Estimated by a model fitted to DFT

ML-estimated r2SCAN+rVV10 predicts that Cu3Au-type PaIr3(100)/cubic BaNbO3(110) has an interfacial work of separation of 2.32 J/m².